Calculated results with some random noise added

- theta-Al2O3, nearest-neighbour pair of F on the O sublattice and the Hf_Al substitutional defect: approximate HSE06 pair binding energy for a Fermi level at the conduction band's bottom 1.63 eV
- 4H-SiC, C at an interstitial site immediately neighbouring the Mg_Si substitutional defect: approximate HSE06 (remark: Mg_Si–C_i can rearrange into a lower defect) binding energy of the 0 complex 2.91 eV
- α-quartz SiO2, substitutional Al on the Si sublattice next to a Na_i interstitial: approximate HSE06 E_B (neutral) 7.37 eV
- monoclinic HfO2, nearest-neighbor pair of Y at a Hf site and Y at a Hf site: approximate HSE06 binding energy with pair and constituents neutral -0.36 eV
- germanium, silicon in place of one germanium atom beside aluminum on the germanium site: approximate HSE06 association energy for Al_Ge(-1) + Si_Ge(0) → Al_Ge–Si_Ge(-1) 0.06 eV
- β-Ga2O3, one Fe atom in place of a host Ga atom in the first coordination shell of substitutional Si on the Ga site: approximate HSE06 binding energy (positive if they attract) (Fermi level at the host's own trapped hole's level) 0.04 eV
- wurtzite AlN (space group P63mc), vacancy on the N site beside substitutional Hf on the Al sublattice: approximate HSE06 binding energy (positive if they attract) (Hf_Al(0) + v_N(-1) → Hf_Al–v_N(-1)) 2.84 eV
- HfZrO4 (space group Pc), Mg_Hf-Sc_Hf pair, an ordered alloy: approximate HSE06 (remark: the host may rearrange around Mg_Hf–Sc_Hf(+2); the host may rearrange around Mg_Hf(+1); a lower state of Mg_Hf(+1) may be missing; the host may rearrange around Sc_Hf(+1)) reaction energy gain for Mg_Hf(+1) + Sc_Hf(+1) → Mg_Hf–Sc_Hf(+2) 1.23 eV